Crystal, Space group, Theory, Density [g/cm^3]
Ga2SnSe3, P-3m1, ML-r2SCAN+rVV10, 5.3
Ba2HfAs3, Cmcm, ML-r2SCAN+rVV10, 6.3